Estimated by a model fitted to DFT

crystal & theory & remark & result \\
\hline
P4/mbm Ta3B2(110) on Fm-3m DyH2(111) & ML-estimated r²SCAN+rVV10 & - & ideal work of separation (W$_{sep}$) 2.8 J m-2 \\
Im-3m Nb(110) on Fd-3m LaRh2(100) & ML-estimated r²SCAN+rVV10 & - & ideal work of separation (W$_{sep}$) 3.9 J m-2 \\
Pm-3m MgAg(100) on Fm-3m PtSn2(111) & ML-estimated r²SCAN+rVV10 & - & ideal work of separation (W$_{sep}$) 1.5 J m-2 \\
Hf(10-11) (P6$_{3}$/mmc) with a LaMg(110) (Pm-3m) overlayer & ML-estimated r²SCAN+rVV10 & - & ideal work of separation (W$_{sep}$) 2.4 J m-2 \\
Pm-3m NdHg(111) on Fddd RuAl2(001) & ML-estimated r²SCAN+rVV10 & this method failed a lab check: work of separation & ideal work of separation (W$_{sep}$) 2.4 J m-2 \\
Hf$_{5}$Ge$_{3}$(0001) (P6$_{3}$/mcm) with a Rh$_{2}$P(111) (Fm-3m) overlayer & ML-estimated r²SCAN+rVV10 & - & ideal work of separation (W$_{sep}$) 3.7 J m-2 \\
NaErS$_{2}$(0001) (R-3m) with a GaP(110) (F-43m) overlayer & ML-estimated r²SCAN+rVV10 & - & ideal work of separation (W$_{sep}$) 0.3 J m-2 \\
Pm-3m VRh3(100) on P63/mmc ZrNi3(10-10) & ML-estimated r²SCAN+rVV10 & - & ideal work of separation (W$_{sep}$) 5.1 J m-2 \\
Fm-3m Rh(110) on C2/m BiS2(10-1) & ML-estimated r²SCAN+rVV10 & this method failed a lab check: work of separation & ideal work of separation (W$_{sep}$) 2.9 J m-2 \\
LiH(100) (Fm-3m) with a KCl(100) (Fm-3m) overlayer & ML-estimated r²SCAN+rVV10 & - & ideal work of separation (W$_{sep}$) 0.2 J m-2 \\
SrCN$_{2}$(01-12) (R-3m) with a CeO$_{2}$(110) (Fm-3m) overlayer & ML-estimated r²SCAN+rVV10 & - & ideal work of separation (W$_{sep}$) 1.4 J m-2 \\
Im-3m Ta(110) on Pnma Mg2SiO4(010) & ML-estimated r²SCAN+rVV10 & this method failed a lab check: work of separation & ideal work of separation (W$_{sep}$) 1.8 J m-2 \\
Bi(0001) coating on Sr-terminated cubic perovskite-structured SrVO$_{3}$(001) & ML-estimated r²SCAN+rVV10 & this method has passed no lab check, and failed one on pairs that react & separation work 0.6 J m-2 \\
HfO$_{2}$(110) (Fm-3m) with a BeS(110) (F-43m) overlayer & ML-estimated r²SCAN+rVV10 & - & ideal work of separation (W$_{sep}$) 1.9 J m-2 \\
Zr$_{2}$N$_{2}$S(0001) (P6$_{3}$/mmc) with a SrAg$_{5}$(0001) (P6/mmm) overlayer & ML-estimated r²SCAN+rVV10 & this method failed a lab check: work of separation & ideal work of separation (W$_{sep}$) 1.2 J m-2 \\
Li$_{2}$Te(111) (Fm-3m) with a Nd(0001) (P6$_{3}$/mmc) overlayer & ML-estimated r²SCAN+rVV10 & this method failed a lab check: work of separation & ideal work of separation (W$_{sep}$) 0.7 J m-2 \\
MnO$_{2}$(100) (P4$_{2}$/mnm) with a Ga(111) (Cmce) overlayer & ML-estimated r²SCAN+rVV10 & this method failed a lab check: work of separation & ideal work of separation (W$_{sep}$) 1.8 J m-2 \\
Al(001) coating on scheelite-structured SrMoO$_{4}$(112) & ML-estimated r²SCAN+rVV10 & this method failed a lab check: a work of adhesion's change between two substrates & separation work 0.7 J m-2 \\
BaAl$_{2}$O$_{4}$(0001) (P6$_{3}$22) with a TiAl(001) (P4/mmm) overlayer & ML-estimated r²SCAN+rVV10 & this method failed a lab check: work of separation & ideal work of separation (W$_{sep}$) 2.1 J m-2 \\
TaNi$_{3}$(010) (Pmmn) with a TaTe$_{4}$(100) (P4/mcc) overlayer & ML-estimated r²SCAN+rVV10 & - & ideal work of separation (W$_{sep}$) 2.3 J m-2 \\
TaN(10-11) (P-62m) with a Nb(111) (Im-3m) overlayer & ML-estimated r²SCAN+rVV10 & - & ideal work of separation (W$_{sep}$) 3.8 J m-2 \\
SrZrO$_{3}$(001) (Pnma) with a ZrH$_{2}$(112) (I4/mmm) overlayer & ML-estimated r²SCAN+rVV10 & this method failed a lab check: work of separation & ideal work of separation (W$_{sep}$) 2 J m-2 \\
CrCl$_{3}$(0001) (R-3) with a MgAl$_{2}$O$_{4}$(111) (Fd-3m) overlayer & ML-estimated r²SCAN+rVV10 & - & ideal work of separation (W$_{sep}$) 0.4 J m-2 \\
HfB$_{12}$(111) (Fm-3m) with a HfB$_{2}$(0001) (P6/mmm) overlayer & ML-estimated r²SCAN+rVV10 & - & ideal work of separation (W$_{sep}$) 9.2 J m-2 \\